Surrogate-model predictions for materials that may not exist (not first-principles results).

We ran ML-r2SCAN on Ag$_2$PdF$_6$ (P4$_2$/mnm) and found that its minimum lattice contribution to the thermal conductivity is 0.580 W/(m K).
When P$_2$TeS$_6$ (R3) is calculated with ML-r²SCAN+rVV10 and r²SCAN, the magnitude of d$_h$ is 4.48 pC/N.
When ZrNi$_2$Au (I$\bar{4}$m2) is calculated with ML-r2SCAN, the R at λ = 633 nm is 55.6 %.
When Pb$_4$CrS$_7$ (Cm) is calculated with ML-r2SCAN, the SOC-corrected cohesive energy is 3.14 eV per atom.
We ran ML-r²SCAN+U and HSE06 on CrSO$_4$·5H$_2$O (P$\bar{1}$) and found that its strongest infrared line wavenumber is 3554 cm^-1.
When TlMoP2O7 (P21) is calculated with ML-r²SCAN+U and HSE06, the largest shear piezoelectric modulus d is 7.1 pC/N.
We ran ML-r²SCAN with HSE06 band edges on interstitial Cu in BN (P63mc) (in the growth that favours it most) (remark: further charges may be stable) and found that its energy of formation for net charge 0 with the electron chemical potential at the VBM is 8.95 eV.
When C$_9$H$_{10}$Cl$_3$NO (P$\bar{1}$) is calculated with ML-r2SCAN, the band gap E$_g$ neglecting spin-orbit coupling (r2SCAN) is 3.15 eV.